- Mg5Zr7 intermetallic (#8), (2 0 -1) slab: ML-DFT-LDA vacuum work function 4.0 eV
- La2In5B4 (Fmmm): ML-r2SCAN meta-GGA ΔHf -0.3 eV per atom
- Cd3Se2Cl2 (#115): ML-r2SCAN meta-GGA ion-clamped dielectric constant (r²SCAN) 4.6
- amorphous Hf48Zn27In25 oxide: ML-r²SCAN with HSE06's shift (remark: a learned potential made the glass; this method failed a lab check) predicted Tauc gap energy ET 3.8 eV
- La3ScBi4O12 (Pm): ML-HSE06 hybrid DFT electronic dielectric constant 5.0
- Sc2Hf3N6 (scandium hafnium nitride) (#12), (0 0 1) slab: ML-r2SCAN meta-GGA IP 4.3 eV
- Pm-3m VIr3 (100) deposited on P6_3mc CdS (10-10): ML-r²SCAN+rVV10 with HSE06 band edges (remark: this method failed a lab check) φBn 0.3 eV
- Nb5FeNi2SbO18 (Cmm2): ML-r²SCAN+U predicted electronic band gap 1.4 eV